# ML estimates for possibly hypothetical materials

We ran ML-r2SCAN on Al and N on each other's sites in hexagonal AlNO<sub>4</sub> (space group P6<sub>1</sub>, no. 169) (charge: 0) and found that its energy cost of swapping two nearby atoms is 3.95 eV.
When Al and Sc on each other's sites in monoclinic ordered Sc<sub>0.125</sub>Al<sub>0.875</sub>N (space group Cm, no. 8) (charge: 0) is calculated with ML-r2SCAN, the energy cost of swapping two nearby atoms is -0.69 eV.
We ran ML-r2SCAN on Ir and W on each other's sites in hexagonal Ir<sub>3</sub>W (space group P6<sub>3</sub>/mmc, no. 194) (charge: 0) and found that its energy cost of swapping two nearby atoms is 1.64 eV.
We ran ML-r²SCAN+rVV10 on Ge and Te on each other's sites in rhombohedral GeTe (space group R3m, no. 160) (charge: 0) and found that its energy cost of swapping two nearby atoms is 1.37 eV.
When Sn and Te on each other's sites in α-SnTe (charge: 0) is calculated with ML-r²SCAN+rVV10, the energy cost of swapping two nearby atoms is 1.60 eV.
We ran ML-r2SCAN on Sb and Na on each other's sites in NaZnSb (space group Pbca) (charge: 0) and found that its energy cost of swapping two nearby atoms is 2.46 eV.
When Pd and Te on each other's sites in trigonal PdTe<sub>2</sub>Ti (space group P-3m1, no. 164) (charge: 0) is calculated with ML-r2SCAN, the energy cost of swapping two nearby atoms is 2.61 eV.
When O and Zn on each other's sites in cubic O<sub>2</sub>Zn (space group Pa-3, no. 205) (charge: 0) is calculated with ML-r2SCAN, the energy cost of swapping two nearby atoms is 5.50 eV.
When Al and Mn on each other's sites in cubic AlIr<sub>2</sub>Mn (space group Fm-3m, no. 225) (charge: 0) is calculated with ML-r2SCAN, the energy cost of swapping two nearby atoms is 0.20 eV.
When Ge and Co on each other's sites in rhombohedral Co<sub>3</sub>Ge<sub>4</sub>Na (space group R-3m, no. 166) (charge: 0) is calculated with ML-r2SCAN, the energy cost of swapping two nearby atoms is 1.86 eV.
We ran ML-r2SCAN on Tl and Pa on each other's sites in rhombohedral HfPa<sub>3</sub>SiTl<sub>3</sub> (space group R3m, no. 160) (charge: 0) and found that its energy cost of swapping two nearby atoms is 1.12 eV.
We ran ML-r2SCAN on Ta and W on each other's sites in trigonal Mn<sub>4</sub>TaW (space group P-3m1, no. 164) (charge: 0) and found that its energy cost of swapping two nearby atoms is -0.17 eV.
We ran ML-r2SCAN on Zn and Ca on each other's sites in orthorhombic Ca<sub>2</sub>O<sub>3</sub>Zn (space group Pmn2<sub>1</sub>, no. 31) (charge: 0) and found that its energy cost of swapping two nearby atoms is 0.33 eV.
When Si and Y on each other's sites in YSi2 (space group Cmcm) (charge: 0) is calculated with ML-r2SCAN, the energy cost of swapping two nearby atoms is 3.53 eV.
We ran ML-r²SCAN+U on Ni and Ge on each other's sites in Ni2GeO4 (space group Fd-3m) (charge: 0) and found that its energy cost of swapping two nearby atoms is 2.88 eV.
We ran ML-r2SCAN on Bi and Mg on each other's sites in cubic BiMgNi (space group F-43m, no. 216) (charge: 0) and found that its energy cost of swapping two nearby atoms is 1.96 eV.
We ran ML-r2SCAN on Co and Si on each other's sites in tetragonal CoSi (space group P4/mmm, no. 123) (charge: 0) and found that its energy cost of swapping two nearby atoms is 2.97 eV.
When Pm and Ce on each other's sites in tetragonal CeIrPmZn (space group P4mm, no. 99) (charge: 0) is calculated with ML-r2SCAN, the energy cost of swapping two nearby atoms is -0.05 eV.
When Pt and S on each other's sites in Ba6Sn3PtS13 (space group P42/mmc) (charge: 0) is calculated with ML-r2SCAN, the energy cost of swapping two nearby atoms is 2.76 eV.
We ran ML-r²SCAN+rVV10 on Bi and Ba on each other's sites in BaBiS2F (space group P4/nmm) (charge: 0) and found that its energy cost of swapping two nearby atoms is 1.41 eV.
When Si and Y on each other's sites in orthorhombic Si<sub>2</sub>Y<sub>3</sub> (space group Immm, no. 71) (charge: 0) is calculated with ML-r2SCAN, the energy cost of swapping two nearby atoms is 4.38 eV.
We ran ML-r²SCAN+U on Li and Ir on each other's sites in monoclinic IrLi<sub>4</sub>O<sub>4</sub> (space group C2/m, no. 12) (charge: 0) and found that its energy cost of swapping two nearby atoms is 1.94 eV.
We ran ML-r2SCAN on Mg and Ru on each other's sites in Mg2RuO4 (space group Pnma) (charge: 0) and found that its energy cost of swapping two nearby atoms is 1.83 eV.
When Nb and Ba on each other's sites in trigonal BaNb<sub>2</sub>O<sub>6</sub> (space group P-31m, no. 162) (charge: 0) is calculated with ML-r2SCAN, the energy cost of swapping two nearby atoms is 6.20 eV.
When Ni and V on each other's sites in monoclinic IrNi<sub>4</sub>V (space group C2/m, no. 12) (charge: 0) is calculated with ML-r2SCAN, the energy cost of swapping two nearby atoms is 0.48 eV.
We ran ML-r2SCAN on Al and Ge on each other's sites in triclinic Al<sub>6</sub>Ba<sub>3</sub>Ge<sub>2</sub>O<sub>16</sub> (space group P-1, no. 2) (charge: 0) and found that its energy cost of swapping two nearby atoms is 0.84 eV.
We ran ML-r2SCAN on Au and Si on each other's sites in orthorhombic AuSi (space group Pnma, no. 62) (charge: 0) and found that its energy cost of swapping two nearby atoms is 1.19 eV.
When Ge and Pd on each other's sites in tetragonal BaGe<sub>3</sub>Pd (space group I4mm, no. 107) (charge: 0) is calculated with ML-r2SCAN, the energy cost of swapping two nearby atoms is 0.52 eV.
When Li and Si on each other's sites in orthorhombic LiSiZr (space group Pnma, no. 62) (charge: 0) is calculated with ML-r2SCAN, the energy cost of swapping two nearby atoms is 1.81 eV.
When Si and Cr on each other's sites in CrSi2NiRh2 (space group Fm-3m) (charge: 0) is calculated with ML-r2SCAN, the energy cost of swapping two nearby atoms is 1.51 eV.
We ran ML-r2SCAN on Tm and Ge on each other's sites in tetragonal GeTiTm (space group P4/nmm, no. 129) (charge: 0) and found that its energy cost of swapping two nearby atoms is 4.53 eV.
We ran ML-r2SCAN on Mn and Zn on each other's sites in orthorhombic Mn<sub>2</sub>O<sub>5</sub>Zn<sub>3</sub> (space group Cmc2<sub>1</sub>, no. 36) (charge: 0) and found that its energy cost of swapping two nearby atoms is 0.66 eV.